Surrogate-model predictions

Calculations on Ca on La's site next to interstitial F in rhombohedral LaAlO3 (R-3c) with estimated HSE06 hybrid DFT (remark: shallow levels aren't counted) yield an acceptor ionization energy (0/−) of 0.89 eV.
Calculations on the cobalt-nitrogen pair (Co(i)–N(i)) in 4H-silicon carbide (P6_3mc, #186) with ML-predicted HSE06 hybrid DFT yield a binding energy E_b for p-type limit, E_F = E_v (isolated defects minus complex) of 0.09 eV.
Calculations on the nitrogen-tungsten pair (N(Te)–W(Zn)) in zinc telluride (F-43m, #216) with surrogate HSE06 hybrid DFT (remark: shallow levels aren't counted) yield a donor ionization energy (+/0) of 1.3 eV.
With ML-estimated HSE06 hybrid DFT, we obtain for the barium-vacancy pair (Ba(Si)–Vac(Si)) in disilicon dinitride oxide (Cmc2_1, #36) a binding energy E_b for (Ba(Si)–Vac(Si))^0 from Ba(Si)^0 + Vac(Si)^0 (isolated defects minus complex) of 4.04 eV.
With ML-estimated HSE06 hybrid DFT, we obtain for the lanthanum-vacancy pair (La(Hf)–Vac(Hf)) in hafnium silicate (I4_1/amd, #141) (remark: shallow levels aren't counted) an acceptor ionization energy (0/−) of 1.31 eV.
Calculations on the calcium-iron pair (Ca(Ti)–Fe(i)) in rutile titanium dioxide with surrogate HSE06 hybrid DFT yield a binding energy E_b for (Ca(Ti)–Fe(i))^+ from Ca(Ti)^2- + Fe(i)^3+ (isolated defects minus complex) of 0.61 eV.
Calculations on oxygen-vacancy-assisted migration of oxygen-site sulfur in beryllium oxide (P6_3mc, #186) (wurtzite, charge state +2) with ML-HSE06 hybrid DFT yield a migration barrier of 2.66 eV.
With ML-estimated HSE06 hybrid DFT, we obtain for Ge on C's site next to Ti on C's site in C (Fd-3m) a binding energy E_b for (Ge(C)–Ti(C))^0 from Ge(C)^0 + Ti(C)^0 (isolated defects minus complex) of -1.75 eV.